Estimates for ideal, clean interfaces

According to ML-estimated r2SCAN+rVV10, Fm-3m Au(100) on Pm-3m CsCl(110) (remark: this method failed a lab check: work of separation) has a work per unit area to separate the interface into two free surfaces of 0.5 J/m^2.
According to ML-estimated r2SCAN+rVV10, a film of Ga (001) [Cmce] on TiAl3 (101) [I4/mmm] has a work per unit area to separate the interface into two free surfaces of 2.6 J/m^2.
According to ML-estimated r2SCAN+rVV10, P42/mnm IrO2(110) on P63cm YInO3(10-10) (remark: this method failed a lab check: work of separation) has a work per unit area to separate the interface into two free surfaces of 1.9 J/m^2.
At the ML-estimated r2SCAN+rVV10 level, Im-3m Nb(110) on Fd-3m LiGa(110) shows a work per unit area to separate the interface into two free surfaces of 2.6 J/m^2.
According to ML-estimated r2SCAN+rVV10, the Re-terminated ReB2 (0001) (rhenium diboride structure)–Ni (111) interface (remark: this method has passed no lab check, and failed one on pairs that react) has a reversible work per unit area to separate the interface into two free surfaces of 5.2 J/m^2.
At the ML-estimated r2SCAN+rVV10 level, a film of W5Si3 (110) [I4/mcm] on KLaTe2 (10-14) [R-3m] (remark: this method failed a lab check: work of separation) shows a work per unit area to separate the interface into two free surfaces of 1.1 J/m^2.
At the ML-estimated r2SCAN+rVV10 level, I4/m Ti4O5(100) on Pnma Fe3C(110) shows a work per unit area to separate the interface into two free surfaces of 2.9 J/m^2.
According to ML-estimated r2SCAN+rVV10, Pnma Ni3B(010) on Fm-3m Cu(100) has a work per unit area to separate the interface into two free surfaces of 4.2 J/m^2.
At the ML-estimated r2SCAN+rVV10 level, the B-terminated MgB2 (0001) (aluminium diboride structure)–La (001) interface (remark: this method has passed no lab check, and failed one on pairs that react) shows a reversible work per unit area to separate the interface into two free surfaces of 4.2 J/m^2.
According to ML-estimated r2SCAN+rVV10, a film of GdSb (100) [Fm-3m] on V3B4 (001) [Immm] has a work per unit area to separate the interface into two free surfaces of 2.8 J/m^2.
According to ML-estimated r2SCAN+rVV10, a film of TiSi2 (021) [Cmcm] on GaAs (110) [F-43m] (remark: this method failed a lab check: work of separation) has a work per unit area to separate the interface into two free surfaces of 1.2 J/m^2.
According to ML-estimated r2SCAN+rVV10, a film of C (100) [Fd-3m] on BaS3 (001) [P-421m] has a work per unit area to separate the interface into two free surfaces of 1.6 J/m^2.
According to ML-estimated r2SCAN+rVV10, a film of Sn (101) [I41/amd] on Rh (111) [Fm-3m] has a work per unit area to separate the interface into two free surfaces of 3.2 J/m^2.
At the ML-estimated r2SCAN+rVV10 level, a film of GeAsSe (001) [Pnna] on OsP2 (010) [Pnnm] shows a work per unit area to separate the interface into two free surfaces of 0.4 J/m^2.
At the ML-estimated r2SCAN+rVV10 level, a film of Ti2GaC (0001) [P63/mmc] on InTe (100) [Fm-3m] shows a work per unit area to separate the interface into two free surfaces of 3 J/m^2.
According to ML-estimated r2SCAN+rVV10, a film of BaSnO3 (100) [Pm-3m] on CuBr (100) [F-43m] has a work per unit area to separate the interface into two free surfaces of 0.9 J/m^2.
According to ML-estimated r2SCAN+rVV10, the HfGeO4 (001) (scheelite structure)–Pd (111) interface (remark: this method failed a lab check: a work of adhesion's change between two substrates) has a reversible work per unit area to separate the interface into two free surfaces of 1.1 J/m^2.
At the ML-estimated r2SCAN+rVV10 level, Fm-3m Fe3Al(111) on Pm-3m Pd3Sn(110) shows a work per unit area to separate the interface into two free surfaces of 3.8 J/m^2.
According to ML-estimated r2SCAN+rVV10, a film of K2Te (111) [Fm-3m] on LuPO4 (110) [I41/amd] has a work per unit area to separate the interface into two free surfaces of 0.5 J/m^2.
At the ML-estimated r2SCAN+rVV10 level, a film of Ti6Ge5 (010) [Ibam] on Pd3Te2 (010) [Cmcm] shows a work per unit area to separate the interface into two free surfaces of 2.6 J/m^2.
At the ML-estimated r2SCAN+rVV10 level, a film of NbSb2 (001) [C2/m] on Ag2BaGeS4 (100) [I-42m] (remark: this method failed a lab check: work of separation) shows a work per unit area to separate the interface into two free surfaces of 1.6 J/m^2.
According to ML-estimated r2SCAN+rVV10, P63/mcm Ti5Si3(10-10) on Fd-3m TiW(110) [bcc (110)] has a work per unit area to separate the interface into two free surfaces of 4.5 J/m^2.
At the ML-estimated r2SCAN+rVV10 level, a film of PdCoO2 (01-12) [R-3m] on Hf2N2S (0001) [P-3m1] (remark: this method failed a lab check: work of separation) shows a work per unit area to separate the interface into two free surfaces of 1.9 J/m^2.
According to ML-estimated r2SCAN+rVV10, a film of BaSrTi2O6 (100) [I4mm] [perovskite (110)] on Ge (110) [Fd-3m] has a work per unit area to separate the interface into two free surfaces of 1.3 J/m^2.